# Approximate values from a learned model for real and hypothetical materials (not first-principles results)

crystalline HfNbN2 on amorphous Al2O3 / ML-r²SCAN (remark: a learned potential made the glass; this method failed a lab check) / WF_eff: 4.9 eV
Nb3Ru/a-SiO2 / ML-r²SCAN (remark: a learned potential made the glass; this method failed a lab check) / WF_eff: 4.0 eV
K2AgScO3 (No. 67), (101) face / ML-r²SCAN / specific surface energy: 0.6 J m-2
amorphous Ge46Te34Se20 / ML-r²SCAN+rVV10 (remark: a learned potential made the glass) / density ρ: 5.2 g/cm^3
InGaTeSe (No. 160), phosphorus atom occupying a tellurium lattice site / ML-r²SCAN+rVV10 with HSE06 band edges (remark: further charges may be stable) / trap level Et − Ev (1-/0): 0.0 eV
Y6Pd2Al (No. 157) / ML-r²SCAN / estimated energy band gap: 0.0 eV
BiSb7Te19 (No. 188) / ML-r²SCANh / εs: 66
Cs2K4Na3Ag3Se6 (No. 160) / ML-r²SCAN+rVV10 / K0: 21 GPa
amorphous Se68Y19Al13 oxynitride with 19% N / ML-r²SCAN (remark: a learned potential made the glass) / formation energy per atom: -1.9 eV/atom
FrRbAg2S2 (No. 164) / ML-r²SCAN+rVV10 / CBM effective mass: 0.20 mₑ
Na4Nb2IClO14 (No. 186) / ML-r²SCANh (remark: without LO-TO splitting) / highest Γ-point phonon frequency: 1037 cm-1
Cs3Tl2Ge3H2S2Cl9 (No. 2) / ML-r²SCAN+rVV10 / CBM effective mass: 0.8 mₑ
Ba5Ni3Ge2Au4 (No. 2) / ML-r²SCAN / plasma frequency ωp: 2.1 eV
Bi(0001) on Ti-ended Ti5Si3(0001) (Mn5Si3 structure) / ML-r²SCAN+rVV10 (remark: this method failed a lab check) / interface separation energy: 1.7 J m-2
Ti4O3C2 (No. 123) / ML-r²SCAN / estimated energy band gap: 0.0 eV
Mg2Al2S5 (P-1), Sb on S's site / ML-HSE (remark: further charges may be stable) / trap level Et − Ev (0/1+): 1.5 eV